Estimated by a model fitted to DFT

| formula | symmetry | case | theory | remark | result |
|---|---|---|---|---|---|
| cubic Y2O3 | No. 206 | Li-O pair (Li_Y–O_i) | surrogate HSE06 | shallow levels aren't counted | (+1/0) charge transition level above the VBM 0.83 eV |
| 2H-MoS2 | No. 194 | La-Mn pair (La_Mo–Mn_Mo) | surrogate HSE06 | shallow levels aren't counted | (0/-1) charge transition level above the VBM 0.84 eV |
| low quartz (SiO2) | - | Be-Ga pair (Be_Si–Ga_O) | ML-HSE06 | shallow levels aren't counted | (+3/+2) charge transition level above the VBM 1.46 eV |
| monoclinic ZrO2 | No. 14 | Fe-Nb pair (Fe_Zr–Nb_Zr) | ML-HSE06 | shallow levels aren't counted | (+2/+1) charge transition level above the VBM 0.71 eV |
| anatase (TiO2) | - | Ni-Si pair (Ni_Ti–Si_Ti) | estimated HSE06 | shallow levels aren't counted | (0/-2) charge transition level above the VBM 1.63 eV |
| diamond-cubic Ge | No. 227 | Ag-Ba pair (Ag_Ge–Ba_Ge) | ML-estimated HSE06 | shallow levels aren't counted | (0/-1) charge transition level above the VBM 0.35 eV |
| 2H-WS2 | P63/mmc | La on W's site next to Si on W's site | ML-predicted HSE06 | shallow levels aren't counted | (-1/-2) charge transition level above the VBM 0.96 eV |
| 4H-SiC | - | N-Sc pair (N_Si–Sc_Si) | surrogate HSE06 | shallow levels aren't counted | (+1/0) charge transition level above the VBM 0.26 eV |